# Values estimated by a neural network for real and hypothetical materials

| crystal | symmetry | functional | refractive index at 589 nm |
|---|---|---|---|
| Rb3AuH2 | I4/mmm | ML-r²SCAN+rVV10 shifted to the HSE06 gap | 2.05 |
| orthorhombic SOF2 | Pca21, no. 29 | ML-r²SCAN+rVV10 shifted to the HSE06 gap | 1.57 |
| orthorhombic Fe3Ca2O3S2 | Pbam, no. 55 | ML-r²SCAN shifted to the HSE06 gap | 2.32 |
| triclinic NOP2F11 | P1, no. 1 | ML-r²SCAN+rVV10 shifted to the HSE06 gap | 1.43 |
| monoclinic SrKAsO4 | P21/m, no. 11 | ML-r²SCAN shifted to the HSE06 gap | 1.65 |
| hexagonal MgNaI3 | P63/mmc, no. 194 | ML-r²SCAN+rVV10 shifted to the HSE06 gap | 1.99 |
| trigonal HfCaTeO6 | P312, no. 149 | ML-r²SCAN shifted to the HSE06 gap | 1.87 |
| K2NpGeTe4 | P2/m | ML-r²SCAN+rVV10 shifted to the HSE06 gap | 3.22 |
| monoclinic Al2Ga2PbO7 | C2/c, no. 15 | ML-r²SCAN shifted to the HSE06 gap | 1.84 |
| triclinic C12H4N2Si2 | P-1, no. 2 | ML-r²SCAN+rVV10 shifted to the HSE06 gap | 2.34 |
| Ca3P2 | P-3m1 | ML-r²SCAN+rVV10 shifted to the HSE06 gap | 2.94 |
| K3Sc(BO3)2 | Pnnm | ML-r²SCAN shifted to the HSE06 gap | 1.66 |
| rhombohedral Th2CaN3F | R-3m, no. 166 | ML-r²SCAN+rVV10 shifted to the HSE06 gap | 2.55 |
| orthorhombic CrAg2O4 | Pnma, no. 62 | ML-r²SCAN shifted to the HSE06 gap | 2.84 |
| triclinic SnSc2S4 | P-1, no. 2 | ML-r²SCAN shifted to the HSE06 gap | 3.40 |
| orthorhombic In4HoNaB2O11 | Amm2, no. 38 | ML-r²SCAN shifted to the HSE06 gap | 1.92 |
| orthorhombic K2IrNH3Cl5 | Pnma, no. 62 | ML-r²SCAN+rVV10 shifted to the HSE06 gap | 1.81 |
| monoclinic Sm3Rb3Te6P2Se3 | P21, no. 4 | ML-r²SCAN+rVV10 shifted to the HSE06 gap | 3.26 |
| tetragonal BaK3I5 | I4/mcm, no. 140 | ML-r²SCAN+rVV10 shifted to the HSE06 gap | 1.89 |
| tetragonal BaLi2Cl4 | I422, no. 97 | ML-r²SCAN+rVV10 shifted to the HSE06 gap | 1.69 |
| monoclinic Ta3NaO8 | P21/c, no. 14 | ML-r²SCAN shifted to the HSE06 gap | 2.12 |
| CdNiPd3O8 | R-3m | ML-r²SCAN+U shifted to the HSE06 gap | 2.71 |
| tetragonal MnFeCaO4 | P4122, no. 91 | ML-r²SCAN+U shifted to the HSE06 gap | 2.21 |
| Co5GaO12 | C2/m | ML-r²SCAN+U+rVV10 shifted to the HSE06 gap | 3.03 |
| monoclinic C7H5Cl2O2Ir | P21/m, no. 11 | ML-r²SCAN+rVV10 shifted to the HSE06 gap | 1.95 |
| monoclinic Pd2MnF8 | C2/c, no. 15 | ML-r²SCAN+U shifted to the HSE06 gap | 2.34 |
| monoclinic InBiSeO2 | P21/m, no. 11 | ML-r²SCAN+rVV10 shifted to the HSE06 gap | 2.87 |
| orthorhombic NbNa2TlTe4 | Pna21, no. 33 | ML-r²SCAN+rVV10 shifted to the HSE06 gap | 3.66 |
| monoclinic C5H7N3O2S | P21/c, no. 14 | ML-r²SCAN+rVV10 shifted to the HSE06 gap | 1.82 |
| triclinic CoNa4P2Se8 | P-1, no. 2 | ML-r²SCAN shifted to the HSE06 gap | 2.51 |
| trigonal BiAt | P-31m, no. 162 | ML-r²SCAN shifted to the HSE06 gap + SOC | 3.63 |
| B12H16Cl2CuN4O2 | P-1 | ML-r²SCAN+rVV10 shifted to the HSE06 gap | 1.73 |